Estimates for ideal, clean interfaces

* R$\bar{3}$ Mo$_3$Te$_4$(01$\bar{1}$2) grown on P4/mbm Hf$_3$Ge$_2$(110): estimated r²SCAN+rVV10 work of separation 1.88 J/m^2
* P6/mmm CoSn(0001) grown on P6$_3$/mmc MgMoN$_2$(10$\bar{1}$0): estimated r²SCAN+rVV10 (remark: this method failed a lab check: work of separation) work of separation 1.96 J/m^2
* Im-3m Mo(110) on Fm-3m Na2Te(110): estimated r²SCAN+rVV10 (remark: this method failed a lab check: work of separation) work of separation 1.23 J/m^2
* I4/mcm W$_2$B(001) grown on Pm$\bar{3}$m AuZn(100): estimated r²SCAN+rVV10 work of separation 3.67 J/m^2